Neural-network predictions for real and hypothetical materials

compound; symmetry; theory; result
(0 1 0) monoclinic Br48ErSb15 surface; Cm; ML-r2SCAN+rVV10; surface energy 0.17 J m⁻²
La2Np2TeSI2F2; P-4m2; ML-r2SCAN+rVV10; unscreened plasma frequency 1.15 eV